Rough figures, taken from calculations and perturbed at random.

Evaluating the binding energy (positive if they attract) (Ag_Zn(0) + v_O(+2) → Ag_Zn–v_O(+2)) for the (V_{O}–Ag_{Zn}) defect complex in wurtzite zinc(II) oxide (P63mc, no. 186) with approximate PBE0 gives about 0.80 eV.
At the approximate DFT-HSE06 level, the binding energy (positive if they attract) (Fermi level at the valence band's top) for the (V_{O}–Ga_{Ge}) defect complex in rutile germania is 0.78 eV.
Approximate DFT-HSE06 predicts the binding energy (positive if they attract) (Fermi level at the conduction band's bottom) for the (H_{i}–Al_{Zn}) defect complex in IGZO (InGaZnO4) (P2/m, no. 10, alloy with ordered site occupancy) to be -0.46 eV.
For the (Zn_{Si}–N_{Si}) defect complex in diamond cubic silicon, approximate DFT-HSE06 gives the binding energy (positive if they attract) (Fermi level at the conduction band's bottom) as 1.4 eV.
For a system consisting of the (Li_{Al}–C_{N}) defect complex in w-aluminum nitride (remark: C_N–Li_Al can rearrange into a lower defect), the approximate DFT-r2SCAN binding energy (positive if they attract) (C_N(-1) + Li_Al(-2) → C_N–Li_Al(-3)) is about -1.8 eV.
The table lists the approximate PBE0 binding energy (positive if they attract) (Cl_O(+1) + Hf_Zr(0) → Cl_O–Hf_Zr(+1)) for the (Hf_{Zr}–Cl_{O}) defect complex in m-zirconium dioxide as about -0.1 eV.
The predicted binding energy (positive if they attract) (C_Si(0) + Sb_Si(+1) → C_Si–Sb_Si(+1)) for the (Sb_{Si}–C_{Si}) defect complex in zinc-blende Si0.5Ge0.5 (alloy with ordered site occupancy) (remark: C_Si–Sb_Si(+1) can rearrange into a lower defect; C_Si(0) can rearrange into a lower defect), using approximate DFT-r2SCAN, is -0.07 eV.
Turning to Ta on Hf's site next to a vacancy of Hf in HfZrO4 (Pc, an ordered alloy) (remark: v_Hf can rearrange into a lower defect), the approximate DFT-r2SCAN binding energy (positive if they attract) (Ta_Hf(+1) + v_Hf(-4) → Ta_Hf–v_Hf(-3)) amounts to 0.3 eV.
Checked the approximate DFT-HSE06 binding energy (positive if they attract) (Y_Hf(0) + Y_Hf(+1) → Y_Hf–Y_Hf(+1)) for the (Y_{Hf}–Y_{Hf}) defect complex in ferroelectric orthorhombic hafnia (remark: the host may rearrange around Y_Hf–Y_Hf(+1); the host may rearrange around Y_Hf(+1)) and got 0.3 eV.
For the binding energy (positive if they attract) (Al_Ga(0) + v_O(+2) → Al_Ga–v_O(+2)) for the (V_{O}–Al_{Ga}) defect complex in β-gallium(III) oxide (remark: Al_Ga–v_O(+2) has rearranged away from the named sites), the approximate PBE0 value is -0.22 eV.
